Task: estimate the ML-r2SCAN+rVV10 result for the (10-11) surface of YIn3Te4 (R-3m).
Answer: electron work function 4.21 eV

Task: estimate the ML-HSE06 + spin-orbit coupling result for the GaSb/ZnSeTe (Te content 18.75%) heterojunction grown on InP(001) (remark: this method failed a lab check).
Answer: band offset CBM(ZnSe$_{0.8125}$Te$_{0.1875}$) − CBM(GaSb) -0.25 eV

Task: estimate the ML-r²SCAN result for Y$_{2}$MgRu$_{2}$ (Immm, No. 71).
Answer: intrinsic resistivity at 300 K 30.9 micro-ohm cm

Task: estimate the ML-r2SCAN+rVV10 with HSE06 band edges result for the tetragonal Cu$_{2}$CdSiTe$_{4}$ (001)/orthorhombic BaTiO$_{3}$ (100) interface, coincidence cell 4.
Answer: band offset VBM(Cu$_{2}$CdSiTe$_{4}$) − VBM(BaTiO$_{3}$) 2.59 eV

Q: What does ML-r2SCAN+rVV10 give for I41/amd Sn(100) on R-3m RbErS2(0001), fit 2 (remark: this method failed a lab check)?
A: The W$_{sep}$ is 0.30 J/m².

Q: What does ML-HSE06 + spin-orbit coupling give for the ZnSSe (Se content 68.75%)/InAlP (In content 37.5%) heterojunction grown on GaAs$_{0.5}$P$_{0.5}$(001) (remark: this method failed a lab check)?
A: The band offset CBM(In$_{0.375}$Al$_{0.625}$P) − CBM(ZnS$_{0.3125}$Se$_{0.6875}$) is -0.09 eV.

Q: What does ML-r2SCAN+U give for Rh$_{2}$FeGaO$_{6}$ (Pc, No. 7)?
A: The G is 93 GPa.

Task: estimate the ML model of the study of adsorption in HSE06 (starting from r2SCAN's structures) result for the Ba$_{3}$Sb$_{2}$O$_{8}$(0001) surface (R$\bar{3}$m, No. 166).
Answer: F adsorption energy (HSE06) 1.81 eV

Task: estimate the ML-r²SCAN result for Gd$_{2}$W$_{3}$O$_{12}$ (Ia$\bar{3}$d, No. 230).
Answer: electronic part of the relative permittivity (ε$_{el}$) 2.87

Q: What does ML-r2SCAN+rVV10 give for amorphous Si-Lu-O (cation ratio Si:Lu = 60:40) (remark: a learned potential made the glass)?
A: The mass density is 5.00 g/cm³.

Task: estimate the ML-HSE06 + spin-orbit coupling result for Al0.375Ga0.625Sb/In0.4375Al0.5625As on GaAs(001) (remark: this method failed a lab check).
Answer: band offset VBM(Al$_{0.375}$Ga$_{0.625}$Sb) − VBM(In$_{0.4375}$Al$_{0.5625}$As) 1.18 eV

Q: What does ML-r²SCAN give for the HfZr$_{12}$Zn$_{3}$(103) surface (P4/mmm, No. 123)?
A: The E$_{surf}$ is 1.79 J/m².

Task: estimate the ML-r²SCAN result for amorphous Al50Y20Si18Mg12 oxide (remark: a learned potential made the glass).
Answer: energy of formation -3.22 eV atom⁻¹

Q: What does ML-r²SCAN give for Ag$_{7}$Ga$_{5}$ (C2/m, No. 12)?
A: The G is 21.8 GPa.

Q: What does ML-r2SCAN+rVV10 give for Rh(001) on Pt2Si(100) (ThH2 structure) (remark: this method failed a lab check)?
A: The W$_{sep}$ is 4.11 J/m².

Q: What does ML-HSE give for amorphous Ga-Si-Sb (41 at.% Si and 10 at.% Sb, balance Ga) (remark: a learned potential made the glass)?
A: The predicted band gap (tail states excluded) is 1.82 eV.